4H-SiC with an amorphous Y₀.₈Sr₀.₂O₁.₄ overlayer / ML-r2SCAN with hybrid band edges (remark: a learned potential made the glass; this method failed a lab check) / electron barrier height -0.24 eV